This document contains no calculations or measurements, only machine-learned estimates of what each named method would give. Some random noise has been added.

When a tungsten–nitrogen defect pair (W_Si–N_i) in zinc-blende Si0.5Ge0.5 (ordered arrangement of the alloy atoms) is treated with surrogate HSE06 hybrid DFT, the Eb (energy released on pairing) for neutral pair from neutral constituents is 2.1 eV.
If you need the association energy (neutral defects, > 0 is attractive) for interstitial cobalt neighboring a calcium dopant on a silicon site in zinc-blende Si0.5Ge0.5 (F-43m, #216, an ordered alloy), surrogate HSE06 hybrid DFT gives 1.97 eV.
Q: What is the surrogate r2SCAN meta-GGA relaxed work of adhesion for the Pd (111)/TiN (110) (rock salt structure) boundary decorated with a sheet density of 1.4e15 oxygen atoms per cm² (remark: not checked against measurements)? A: 0.66 J/m^2.
For the dopant segregation energy (best interface site relative to the semiconductor interior, negative if the interface is preferred) for arsenic at a site normally held by Si at the interface of YPt₂ (relaxed from COD 2310882) on Si (110) (remark: an idealized interface), the surrogate r2SCAN meta-GGA value is -0.3 eV.
Applied to one molybdenum atom in an interstitial position at the interface that SiGe (100) forms with Ta₂Si (CuAl2 type) (remark: an idealized interface), surrogate r2SCAN meta-GGA gives the interface segregation energy (lowest-energy interface site minus semiconductor bulk site) as -2.7 eV.
